crystal & space group & functional & result \\
\hline
triclinic DyNaCl₄ & P-1, No. 2 & ML-r²SCAN+rVV10 shifted to the HSE06 gap & absorption coefficient at 589 nm from direct transitions 0.0 per μm \\
tetragonal Ga₅PdPa & P4/mmm, No. 123 & ML-r2SCAN meta-GGA & width of the hyperbolic region 0.000 eV \\
hexagonal SnFeMo & P-62m, No. 189 & ML-r2SCAN meta-GGA & spin polarization ratio at the Fermi energy (absolute value) 0.3 % \\
tetragonal InVTa₆ & I4/mmm, No. 139 & ML-r2SCAN meta-GGA & product of bulk resistivity and mean free path (ρ_0λ) along the optimal axis 12.9 ×10⁻¹⁶ Ω m² \\
rhombohedral ordered Zn₀.₆Cd₀.₂Hg₀.₂Se & R3m, No. 160 & ML-r²SCAN+rVV10 & predicted direct band gap 0.71 eV \\
rhombohedral Pd₃Ni₂ & R-3m, No. 166 & ML-r2SCAN meta-GGA & atomization energy per atom with SOC 4.28 eV atom⁻¹ \\
K2NaNiF6 & P21/c & ML-r2SCAN meta-GGA & effective hole mass for density of states calculations 9.0 m_0 \\
orthorhombic GaTi₄Ge & Cmmm, No. 65 & ML-r2SCAN meta-GGA & Fermi velocity v_F (rms) 3.11 ×10⁵ m/s \\
monoclinic Al₄H₄Ag₂O₄S & P2₁/c, No. 14 & ML-r²SCAN+rVV10 & effective hole mass for density of states calculations 4.1 m_0 \\
PbS(111) grown on AlGaN₂(100) [wurtzite (11-20)] & - & ML-r²SCAN+rVV10 & interface dipole barrier -1.08 eV \\
Sr4CoRh & F-43m & ML-r2SCAN meta-GGA & reflectance at the dip 48.4 % \\
trigonal Pt₂PdYGe₂ & P-3m1, No. 164 & ML-r2SCAN meta-GGA & ε′(633 nm) -6.0 \\